{"compound": "KLaAg2As2", "space_group": "P-3m1", "method": "ML-r²SCAN and r²SCAN+rVV10", "electronic permittivity": 12.9}
{"compound": "Al₁₅MnZn₈O₃₂", "space_group": "C2/m", "method": "ML-r2SCAN", "electronic permittivity by r2SCAN": 3.44}
{"compound": "Cd₇Se₂S₅", "space_group": "Cc", "method": "ML-r2SCAN", "electronic permittivity": 5.82}
{"compound": "LiDyS2", "space_group": "P1", "method": "ML-r2SCAN", "electronic permittivity by r2SCAN": 5.37}
{"compound": "CrY₂O₆", "space_group": "I4̄2m", "method": "ML-HSE06", "electronic permittivity": 3.86}
{"compound": "WTbSrKO₆", "space_group": "F4̄3m", "method": "ML-r²SCAN and r²SCAN+rVV10", "electronic permittivity": 4.22}
{"compound": "CaLuMg2InO6", "space_group": "R3m", "method": "ML-HSE06", "electronic permittivity": 3.41}
{"compound": "ZnSc₂F₈", "space_group": "I4/mcm", "method": "ML-r²SCAN+U and HSE06", "electronic permittivity": 2.34}
{"compound": "Fe₃MnSc₂F₁₈", "space_group": "P1̄", "method": "ML-r²SCAN+U and HSE06", "electronic permittivity": 2.35}
{"compound": "samarium pyrosilicate", "space_group": "Fd3̄m", "method": "ML-HSE06", "electronic permittivity": 3.83}
{"compound": "Na₁₀O₃Br₄", "space_group": "I4/mmm", "method": "ML-HSE06", "electronic permittivity": 2.75}
{"compound": "C12H12CoN8", "space_group": "P21/c", "method": "ML-HSE06", "electronic permittivity": 2.78}
{"compound": "NbZn₄Li₃S₈", "space_group": "P4̄", "method": "ML-r²SCAN and r²SCAN+rVV10", "electronic permittivity": 5.27}
{"compound": "IrAuAg₂S₄", "space_group": "Pbam", "method": "ML-r2SCAN", "electronic permittivity by r2SCAN": 11.2}
{"compound": "Sr₃GeO₄", "space_group": "Pmn2₁", "method": "ML-r²SCANh", "electronic permittivity": 3.64}
{"compound": "SnBeP₂", "space_group": "P1̄", "method": "ML-r2SCAN", "electronic permittivity": 10.2}
{"compound": "Np₃Ni₅O₂₀", "space_group": "P1", "method": "ML-r²SCAN+U and HSE06", "electronic permittivity": 4.90}
{"compound": "W₂Ta₃Nd₇Na₂₀Se₃₄", "space_group": "R3", "method": "ML-r²SCAN and r²SCAN+rVV10", "electronic permittivity": 5.73}
{"compound": "Sr₂Ba₂Sb₂S", "space_group": "I4/mmm", "method": "ML-HSE06", "electronic permittivity": 7.76}
{"compound": "Zn₂Mn₂Rb₃Fr₃Cl₄F₁₀", "space_group": "I4/mmm", "method": "ML-HSE06", "electronic permittivity": 2.58}
{"compound": "GaHfF7", "space_group": "Aea2", "method": "ML-r²SCAN0", "electronic permittivity": 2.11}
{"compound": "RhRbS₂", "space_group": "R3̄m", "method": "ML-r2SCAN", "electronic permittivity by r2SCAN": 8.6}
{"compound": "MgSc2CdB2O8", "space_group": "P1", "method": "ML-r2SCAN", "electronic permittivity by r2SCAN": 3.67}
{"compound": "Ba₄As₂Se", "space_group": "Pbam", "method": "ML-r2SCAN", "electronic permittivity by r2SCAN": 6.90}